# Properties predicted by machine learning for materials that may not exist

We ran ML-DFT (r2SCAN) on Hf-Ta-Si-O glass (cation ratio Hf:Ta:Si = 48:41:11) (remark: a learned potential made the glass) and found that its static relative permittivity ε_r is 16.0.
We ran ML-DFT (r2SCAN) on Hf21.9W9.8O58N10.2 glass (remark: a learned potential made the glass) and found that its static relative permittivity ε_r is 17.9.
When Hf16.2Sc13.1Zr9.2O43.7N17.8 glass is calculated with ML-DFT (r2SCAN) (remark: a learned potential made the glass), the static relative permittivity ε_r is 24.2.
We ran ML-DFT (r2SCAN) on Y22.4Ti17.6O42N18 glass (remark: a learned potential made the glass) and found that its static relative permittivity ε_r is 23.9.
When Hf24.6B9.6Si7.5O17.5N40.8 glass is calculated with ML-DFT (r2SCAN) (remark: a learned potential made the glass), the static relative permittivity ε_r is 18.0.
When Al-P-Si-O glass (cation ratio Al:P:Si = 57:29:14) is calculated with ML-DFT (r2SCAN) (remark: a learned potential made the glass), the static relative permittivity ε_r is 5.57.
We ran ML-DFT (r2SCAN) on zirconium-nitrogen-hydrogen glass (88 at.% Zr, 6 at.% N and 6 at.% H, mass density 2.344 g cm⁻³) (remark: a learned potential made the glass) and found that its static relative permittivity ε_r is 17.1.
We ran ML-DFT (r2SCAN) on amorphous Ta66Zr18Al11Si5 oxide (remark: a learned potential made the glass) and found that its static relative permittivity ε_r is 16.6.
When amorphous Si80Hf20 oxynitride with 39% N is calculated with ML-DFT (r2SCAN) (remark: a learned potential made the glass), the static relative permittivity ε_r is 8.0.
When silver-arsenic-phosphorus-selenium glass (11 at.% Ag, 36 at.% As, 8 at.% P and 45 at.% Se) is calculated with ML-DFT (r2SCAN) (remark: a learned potential made the glass), the static relative permittivity ε_r is 17.0.
When hafnium-silicon-selenium glass (18 at.% Hf, 46 at.% Si and 36 at.% Se) is calculated with ML-DFT (r2SCAN) (remark: a learned potential made the glass), the static relative permittivity ε_r is 12.8.
When amorphous Li37Sb34Te29 is calculated with ML-DFT (r2SCAN) (remark: a learned potential made the glass), the static relative permittivity ε_r is 24.7.
When Ti-Ta-Al-O glass (cation ratio Ti:Ta:Al = 52:32:16) is calculated with ML-DFT (r2SCAN) (remark: a learned potential made the glass), the static relative permittivity ε_r is 21.0.
When Pb-P-Bi-O glass (cation ratio Pb:P:Bi = 55:41:4) is calculated with ML-DFT (r2SCAN) (remark: a learned potential made the glass), the static relative permittivity ε_r is 15.8.
When Hf-Zn-Sn-In-O glass (cation ratio Hf:Zn:Sn:In = 28:26:26:20) is calculated with ML-DFT (r2SCAN) (remark: a learned potential made the glass), the static relative permittivity ε_r is 16.3.
When Sn/La-doped ZrO2 glass (16 cation % Sn and 8 cation % La) is calculated with ML-DFT (r2SCAN) (remark: a learned potential made the glass), the static relative permittivity ε_r is 22.0.